{"formula": "cubic NiSi2(111)/tetragonal PbClF(001) stack", "xc": "ML-r2SCAN+rVV10 with HSE06 band edges", "remark": "this method failed a lab check", "Schottky barrier Φ_n [eV]": 0.76}
{"formula": "orthorhombic Ni3B(011)/orthorhombic PtO2(110) stack", "xc": "ML-r2SCAN+rVV10 with HSE06 band edges", "remark": "this method failed a lab check", "Schottky barrier Φ_n [eV]": 0.96}
{"formula": "trigonal ZrTe2(0001)/orthorhombic BaSiN2(010) stack", "xc": "ML-r2SCAN+rVV10 with HSE06 band edges", "remark": "this method failed a lab check", "Schottky barrier Φ_n [eV]": 3.71}
{"formula": "hexagonal Ru7B3(0001)/AgHoS2(0001) (P-3m1) stack, lattice match 3", "xc": "ML-r2SCAN+rVV10 with HSE06 band edges", "remark": "this method failed a lab check; 4f levels left out", "Schottky barrier Φ_n [eV]": 0.86}
{"formula": "hexagonal Re(0001)/cubic VFeSb(110) stack", "xc": "ML-r2SCAN+rVV10 with HSE06 band edges", "remark": "this method failed a lab check", "Schottky barrier Φ_n [eV]": 0.60}
{"formula": "cubic Ca(100)/tetragonal BiOCl(001) stack", "xc": "ML-r2SCAN+rVV10 with HSE06 band edges", "remark": "this method failed a lab check", "Schottky barrier Φ_n [eV]": -0.14}
{"formula": "orthorhombic VB(010)/hexagonal YInO3(11-20) stack", "xc": "ML-r2SCAN+rVV10 with HSE06 band edges", "remark": "this method failed a lab check", "Schottky barrier Φ_n [eV]": 0.10}
{"formula": "cubic Fe(100)/orthorhombic BaZnOS(010) stack", "xc": "ML-r2SCAN+rVV10 with HSE06 band edges", "remark": "this method failed a lab check", "Schottky barrier Φ_n [eV]": 0.55}